Rough figures, taken from calculations and perturbed at random.

The entry for the H_i-Y_Hf associate in HfO2 (Pca2_1) records the approximate HSE06 pair binding energy (neutral pair from neutral constituents, positive = bound) as 5.91 eV.
Estimated pair binding energy (neutral pair from neutral constituents, positive = bound) for the S_O-In_Zn associate in zincite (ZnO) (approximate HSE06): -0.11 eV.
We consider the Al_Ge-Al_Ge associate in rutile GeO2 (P4_2/mnm), for which the approximate HSE06 pair binding energy (neutral pair from neutral constituents, positive = bound) is about -0.11 eV.
With exchange and correlation described by approximate HSE06, the pair binding energy (neutral pair from neutral constituents, positive = bound) for Ge on Al's site next to interstitial O in α-Al2O3 (R-3c) is about 1.59 eV.
Evaluating the pair binding energy (neutral pair from neutral constituents, positive = bound) for the V_Te-In_Cd associate in sphalerite-type CdTe with approximate HSE06 gives about 0.6 eV.
With the approximate HSE06 functional, the pair binding energy (neutral pair from neutral constituents, positive = bound) for Ga on Al's site next to Ga on Al's site in theta-Al2O3 (C2/m) works out to -0.2 eV.
Based on approximate HSE06, the pair binding energy (neutral pair from neutral constituents, positive = bound) for the S_O-S_O associate in zincite (ZnO) is estimated at 0.0 eV.
Method: approximate HSE06; property: pair binding energy (neutral pair from neutral constituents, positive = bound); structure: F on O's site next to In on Zn's site in wurtzite ZnO (P63mc); value: -0.82 eV.
Turning to the H_i-Hf_Al associate in sapphire (Al2O3), the approximate HSE06 pair binding energy (neutral pair from neutral constituents, positive = bound) amounts to 4.23 eV.
Approximate HSE06 pair binding energy (neutral pair from neutral constituents, positive = bound) for the V_Si-P_Si associate in zircon-type ZrSiO4 (remark: P_Si–v_Si can rearrange into a lower defect; v_Si(0) can rearrange into a lower defect; the host may rearrange around v_Si(0); v_Si can rearrange into a lower defect): about 3.88 eV.
Within approximate HSE06, the pair binding energy (neutral pair from neutral constituents, positive = bound) for Ga on Sb's site next to Zn on Ga's site in zinc-blende GaSb (F-43m) (remark: Ga_Sb(0) may not be converged) comes to 0.0 eV.
Density functional theory with approximate HSE06 puts the pair binding energy (neutral pair from neutral constituents, positive = bound) for the Si_Zr-N_O associate in monoclinic ZrO2 (P2_1/c) at 0.82 eV.
Density functional theory with approximate HSE06 puts the pair binding energy (neutral pair from neutral constituents, positive = bound) for the H_i-Cl_O associate in monoclinic Ga2O3 at about -0.20 eV.
Method: approximate HSE06; property: pair binding energy (neutral pair from neutral constituents, positive = bound); structure: the V_O-Li_Zn associate in InGaZnO4 (P2/m, an ordered alloy); value: about 2.19 eV.
The value we adopt for the approximate HSE06 pair binding energy (neutral pair from neutral constituents, positive = bound) of the V_Sn-V_O associate in α-SnO is 1.8 eV.
